Estimates for ideal, clean interfaces

When the cubic FeCo(110)/cubic LaSn3(100) interface is calculated with surrogate r2SCAN+rVV10, the work of separation is 2.91 J/m². We ran surrogate r2SCAN+rVV10 on the hexagonal TaSi2(0001)/rhombohedral Ba2NF(0001) interface (remark: this method failed a lab check: work of separation) and found that its work of separation is 1.46 J/m². When the cubic K(110)/cubic ScAuSn(110) interface is calculated with surrogate r2SCAN+rVV10 (remark: this method failed a lab check: work of separation), the work of separation is 1.16 J/m². When Pm-3m PdCu3(100) on P63/mmc Ru(10-11) is calculated with surrogate r2SCAN+rVV10, the work of separation is 4.39 J/m². When the hexagonal MoC(10-11)/hexagonal CdSe(11-20) interface is calculated with surrogate r2SCAN+rVV10 (remark: this method failed a lab check: work of separation), the work of separation is 1.58 J/m². When the cubic Cu3Au(110)/tetragonal MgF2(110) interface is calculated with surrogate r2SCAN+rVV10 (remark: this method failed a lab check: work of separation), the work of separation is 0.58 J/m². We ran surrogate r2SCAN+rVV10 on I41md NbAs(001) on P6/mmm BaAg5(11-21) and found that its work of separation is 2.31 J/m². When the orthorhombic NiGe(001)/hexagonal Nb5N6(10-12) interface is calculated with surrogate r2SCAN+rVV10, the work of separation is 2.11 J/m². We ran surrogate r2SCAN+rVV10 on SiO2(110) (rutile structure) with a CuAu(101) overlayer (remark: this method failed a lab check: a work of adhesion's change between two substrates) and found that its work of separation is 0.7 J/m². We ran surrogate r2SCAN+rVV10 on I4/mmm Ba2ZrO4(110) on F-43m ZnS(110) and found that its work of separation is 1.03 J/m². When the orthorhombic SrSn(010)/cubic ThRh3(111) interface is calculated with surrogate r2SCAN+rVV10, the work of separation is 1.79 J/m². We ran surrogate r2SCAN+rVV10 on the tetragonal Fe2B(001)/cubic NdSb(100) interface and found that its work of separation is 2.47 J/m². When the hexagonal Cd(0001)/hexagonal La(0001) interface is calculated with surrogate r2SCAN+rVV10, the work of separation is 1.73 J/m². We ran surrogate r2SCAN+rVV10 on the orthorhombic RuB2(001)/cubic DyH2(111) interface and found that its work of separation is 2.72 J/m². When Fm-3m CeO2(110) on P4mm BaTiO3(100) is calculated with surrogate r2SCAN+rVV10, the work of separation is 1.96 J/m². When P-3m1 TiTe2(0001) on Ccce AuSn4(010) is calculated with surrogate r2SCAN+rVV10, the work of separation is 0.43 J/m².